Surrogate-model predictions

According to ML-predicted r²SCAN+rVV10, FeAl3Si2(100) on top of TaC(100) has a work of separation of 1.77 J m-2.

According to ML-predicted r²SCAN+rVV10, BaAg2(121) on top of InTe(110) has a work of separation of 1.27 J m-2.

At the ML-predicted r²SCAN+rVV10 level, WC(11-20) on top of Mo5Ge3(101) shows a work of separation of 5.17 J m-2.

According to ML-predicted r²SCAN+rVV10, P63/mmc Ti2AlN(0001) on Fm-3m ScN(100) (remark: this method failed a lab check: work of separation) has a work of separation of 2.19 J m-2.

At the ML-predicted r²SCAN+rVV10 level, Pd(111) on top of Na(100) shows a work of separation of 1.89 J m-2.

According to ML-predicted r²SCAN+rVV10, P63/mmc Ti(10-10) on I-42d AgAlTe2(110) (remark: this method failed a lab check: work of separation) has a work of separation of 2.34 J m-2.

According to ML-predicted r²SCAN+rVV10, P4/nmm ZrS(001) on Fm-3m Pd(110) has a work of separation of 2.25 J m-2.

According to ML-predicted r²SCAN+rVV10, P6/mmm NbAu2(11-20) on P-3m1 PtSe2(0001) has a work of separation of 1.33 J m-2.

According to ML-predicted r²SCAN+rVV10, P63/mmc Zr(0001) on P6422 TaSi2(0001) has a work of separation of 4.38 J m-2.

According to ML-predicted r²SCAN+rVV10, Se(10-10) on top of CaCN2(11-20) has a work of separation of 0.38 J m-2.

According to ML-predicted r²SCAN+rVV10, I4/mcm TiSb2(101) on I-42d CuGaSe2(110) (remark: this method failed a lab check: work of separation) has a work of separation of 1.02 J m-2.

According to ML-predicted r²SCAN+rVV10, the interface between Rh(111) and LaOBr(001) (matlockite type) (remark: this method failed a lab check: a work of adhesion's change between two substrates) has a work of separation of 0.55 J m-2.

At the ML-predicted r²SCAN+rVV10 level, I-43d Th3P4(110) on Pn-3m Cu2O(110) shows a work of separation of 2.75 J m-2.

At the ML-predicted r²SCAN+rVV10 level, Ta2B(101) on top of HfTe3(001) shows a work of separation of 2.17 J m-2.

At the ML-predicted r²SCAN+rVV10 level, LaNi2(111) on top of Tl(0001) shows a work of separation of 1.66 J m-2.

At the ML-predicted r²SCAN+rVV10 level, ScB2(10-11) on top of hexagonal NbN(10-11) shows a work of separation of 2.98 J m-2.

At the ML-predicted r²SCAN+rVV10 level, Pm-3m ScPt(111) on Pnma Sr2Ge(010) (remark: this method failed a lab check: work of separation) shows a work of separation of 2.14 J m-2.

According to ML-predicted r²SCAN+rVV10, CaMg2Sb2(0001) on top of KH(110) has a work of separation of 0.82 J m-2.

At the ML-predicted r²SCAN+rVV10 level, WC(10-10) on top of SrHg(100) shows a work of separation of 2.9 J m-2.

According to ML-predicted r²SCAN+rVV10, F-43m SiGe(110) on Fm-3m CdF2(110) has a work of separation of 1.92 J m-2.

At the ML-predicted r²SCAN+rVV10 level, PrPt2(100) on top of Ti3AlC(110) shows a work of separation of 4.03 J m-2.

According to ML-predicted r²SCAN+rVV10, cubic TaN(100) on top of YIr2(111) has a work of separation of 2.83 J m-2.

At the ML-predicted r²SCAN+rVV10 level, NiAs(10-11) on top of Pt(110) shows a work of separation of 3.31 J m-2.

At the ML-predicted r²SCAN+rVV10 level, AuZn(100) on top of Ho2O2Se(01-11) (remark: this method failed a lab check: work of separation) shows a work of separation of 1.2 J m-2.

At the ML-predicted r²SCAN+rVV10 level, BAs(111)B on top of hexagonal MoTe2(0001) shows a work of separation of 0.44 J m-2.

At the ML-predicted r²SCAN+rVV10 level, R-3m SrSn2As2(0001) on P63/mmc NbSe2(0001) shows a work of separation of 0.45 J m-2.

At the ML-predicted r²SCAN+rVV10 level, Ir2P(110) on top of InSb(100) (remark: this method failed a lab check: work of separation) shows a work of separation of 1.96 J m-2.

According to ML-predicted r²SCAN+rVV10, Cu3Au(111) on top of Ti3AlC2(0001) has a work of separation of 4.04 J m-2.

At the ML-predicted r²SCAN+rVV10 level, Cmcm YGe3(010) on P42/mnm SnO2(100) (remark: this method failed a lab check: work of separation) shows a work of separation of 2.85 J m-2.

According to ML-predicted r²SCAN+rVV10, PtGe2(110) on top of Ag2F(10-10) has a work of separation of 1.61 J m-2.

According to ML-predicted r²SCAN+rVV10, ScSe(100) on top of SrPd2(110) has a work of separation of 1.76 J m-2.

At the ML-predicted r²SCAN+rVV10 level, Mo3Ga(111) on top of Hf2S(10-10) shows a work of separation of 3.12 J m-2.